# Learned estimates of DFT results for materials that may not exist

compound	space group	system	method	result
Ba4ZnZr5O15	I-42m, No. 121	-	ML-r2SCAN shifted to the HSE06 gap	η_max of an ideal 0.5 μm thick solar cell (direct transitions only) 0.0 %
CrFe2AgN	P4/mmm	-	ML-r2SCAN meta-GGA	smallest principal value of unscreened ħω_p 2.48 eV
KRb2Ba3V3O12	Pm	-	ML-r2SCAN+U	splitting between the lowest CB and the next like-spin CB 0.02 eV
La3OsC7	Cmcm, No. 63	-	ML-r2SCAN meta-GGA	ε′(633 nm) 1.3
LaRuPd2Si4	R-3m	-	ML-r2SCAN meta-GGA	633 nm reflectance 46.7 %
In2MgTiO6	R3, No. 146	at 300 K	ML-r2SCAN+U	heat-capacity-weighted anharmonic linewidth-to-frequency ratio in percent 2.13
W2Rh9Cd	Im-3, No. 204	-	ML-r2SCAN meta-GGA	bare intraband plasma frequency ħω_p 4.42 eV